Approximate values: calculated results with some random noise added.

Property: pair binding energy for E_F at the CBM (energy cost of separating the pair); system: a complex of substitutional P and substitutional Ge in cubic diamond (C); approximate HSE06 value: -1.8 eV.
If approximate HSE06 is used for a complex of O-site F and O-site C in HfO₄Zr (Pc, an ordered alloy), the resulting metastable E_c − ε(4+/3+) is about 2.55 eV.
For the pair binding energy for Fe(Ga)⁰ + Sn(Ga)¹⁺ ⇌ (Fe(Ga)–Sn(Ga))¹⁺ (energy cost of separating the pair) for a complex of Ga-site Sn and Ga-site Fe in GaN, the approximate r2SCAN value is -0.2 eV.
The approximate PBE0 number for the pair binding energy for Si(Al)¹⁺ + Vac(N)⁰ ⇌ (Si(Al)–Vac(N))¹⁺ (energy cost of separating the pair) of a complex of a N vacancy defect and Al-site Si in AlN is about 0.47 eV.
Result for zinc substituted for aluminum or gallium at the interface between Al₀.₂₅Ga₀.₇₅As and the GaAs(001) substrate (0.78×10¹⁴ per cm²), approximate r2SCAN level, dopant energy at the interface relative to that in bulk GaAs: about 0.0 eV.
Question: For a complex of Se-site Cl and Zn-site Al in SeZn, what is the E_rel (lowest found at r = 4.7 Å, q = +2, zero at the nearest pair) in approximate r2SCAN? Answer: about -0.3 eV.
Note on diffusion of interstitial Ga in zincblende BN (F4̄3m, 1+ charge state): 3D migration energy barrier E_m with approximate HSE06 is 5.93 eV.
The approximate HSE06 functional places the pair binding energy for neutral pair from neutral constituents (energy cost of separating the pair) for Zn on Al's site next to Zr on Al's site in α-Al2O3 (R-3c) at about 5.72 eV.
Method: approximate HSE06; property: migration energy barrier along the [1 0 1̄] direction; structure: diffusion of interstitial Ta in ordered ferroelectric HfO₄Zr (Pc, 5+ charge state) (remark: The r2SCAN search in the smaller supercell gave a path whose top lies 0.3 eV above this path's highest saddle in that same cell; r2SCAN's barrier changed by -0.65 eV from the smaller supercell to the larger, so it may not be converged in the cell's size); value: 2.14 eV.
For the pair binding energy for Ca(Ga)¹⁻ + Fᵢ⁰ ⇌ (Ca(Ga)–Fᵢ)¹⁻ (energy cost of separating the pair) for a complex of a F interstitial defect and Ga-site Ca in GaN (remark: Ca_Ga–F_i can rearrange into a lower defect; F_i can rearrange into a lower defect), the approximate r2SCAN value is 0.99 eV.
If approximate HSE06 is used for a complex of O-site S and O-site N in alpha-quartz O₂Si (P3₂21) (remark: the host may rearrange around N_O–S_O(+2)), the resulting ε(2+/1+) − E_v is about 1.2 eV.
Approximate HSE06 puts the pair binding energy for neutral pair from neutral constituents (energy cost of separating the pair) for a complex of Ga-site Zn and Ga-site Mg in GaP at -0.2 eV.
Note that the approximate HSE06 pair binding energy for neutral pair from neutral constituents (energy cost of separating the pair) for a complex of a H interstitial defect and a H interstitial defect in AlAs is about 3.1 eV.
As for a complex of O-site N and Hf-site La in monoclinic HfO₂ (P2₁/c) (remark: La_Hf–N_O(0) has rearranged away from the named sites; the host may rearrange around La_Hf–N_O(0)), the metastable E_c − ε(0/1-) with approximate HSE06 comes out at about 3.00 eV.
Approximate r2SCAN (Ansatz, on a learned potential's structure, mesh ang: 32) segregation energy per defect for the Cu Σ11(113) grain boundary with S at interstitial site 2 and O substituted at the tight site (2-fold supercell): about -0.1 eV.
